crystal & symmetry & case & method & solution energy E_sol (elemental solute reference) [eV] \\
\hline
Cr & Im-3m & dilute Rh solute & ML-DFT (r2SCAN) & 0.2 \\